According to ML-r2SCAN+rVV10, Rh9S3I14Br7 [P3m1] has a CBM effective mass of 1.00 m₀.
At the ML-r2SCAN+rVV10 level, Li2La7U2AlS16 [P3m1] shows a CBM effective mass of 1.26 m₀.
According to ML-r²SCAN, Ca3Ga2N4 [C2/m] has a CBM effective mass of 0.276 m₀.
According to ML-r²SCAN, CeNp3O8 [Cmmm] has a CBM effective mass of 11.7 m₀.
According to ML-r²SCAN, Nd3PmPa4O16 [P-4m2] has a CBM effective mass of 3.6 m₀.
At the ML-r2SCAN+rVV10, without spin-orbit coupling, over all directions level, HgBeTe2 [Pna21] shows a CBM effective mass of 0.269 m₀.
According to ML-r2SCAN+rVV10, SiGeH6O [P-1] has a CBM effective mass of 0.89 m₀.
At the ML-r²SCAN level, Nd2WO6 [I4_1/acd] shows a CBM effective mass of 3.1 m₀.